Estimated by a model fitted to DFT

Within surrogate r2SCAN+rVV10, P-6m2 WC(10-11) on P4/mmm NbIr(101) is found to have a work of separation per unit area of 4.48 J m⁻².

P42/mnm CoGa3(001) on I41/amd YSi2(001) was studied in surrogate r2SCAN+rVV10, where its work of separation per unit area equals 3.01 J m⁻².

orthorhombic ZrTe5(010)/trigonal La2O3(0001) was studied in surrogate r2SCAN+rVV10 (remark: this method failed a lab check: work of separation), where its work of separation per unit area equals 0.32 J m⁻².

P63/mmc Hf(0001) on P3221 SiO2(01-11) was studied in surrogate r2SCAN+rVV10 (remark: this method failed a lab check: work of separation), where its work of separation per unit area equals 2.73 J m⁻².

Within surrogate r2SCAN+rVV10, cubic CsAu(100)/cubic BaZrO3(100) is found to have a work of separation per unit area of 0.63 J m⁻².

orthorhombic Cu3Al(100)/tetragonal Ti2N(111) was studied in surrogate r2SCAN+rVV10, where its work of separation per unit area equals 3.3 J m⁻².

Within surrogate r2SCAN+rVV10, monoclinic LiTa3O8(110)/rhombohedral CuAlO2(01-12) is found to have a work of separation per unit area of 0.5 J m⁻².

Within surrogate r2SCAN+rVV10, orthorhombic ScSi(111)/hexagonal MoC(11-20) is found to have a work of separation per unit area of 3.8 J m⁻².